{"compound": "HfTi2S3", "space_group": "#143", "method": "ML-r²SCAN+rVV10", "E_form [eV per atom]": -1.68}
{"compound": "Sn3GeSe4 (010)", "space_group": "#13", "method": "ML-r²SCAN+rVV10", "work function Φ [eV]": 4.22}
{"compound": "CaMg2Ni", "space_group": "#63", "system": "v_Mg^× defect, Mg-rich", "method": "ML-r2SCAN meta-GGA", "formation energy [eV]": 1.26}
{"compound": "Y7WIr8Bi8", "space_group": "F-43m", "method": "ML-HSEsol", "predicted bandgap energy [eV]": 0.00}
{"compound": "Cs7AsTe2", "space_group": "P2/m", "method": "ML-r²SCAN+rVV10", "compression modulus [GPa]": 11.7}
{"compound": "aluminum nitride (10-10) covered by PdSn3", "method": "ML-r2SCAN meta-GGA", "interfacial energy per unit area (γ_int) [J/m2]": 1.90}
{"compound": "CsAgHgSe2", "space_group": "Cmme", "method": "ML-r²SCAN+rVV10", "E_form [eV per atom]": -0.65}
{"compound": "In4Co4SeS3O24", "space_group": "#149", "system": "at 300 K", "method": "ML-r²SCAN+U", "lattice thermal conductivity without isotope scattering [W/mK]": 4.0}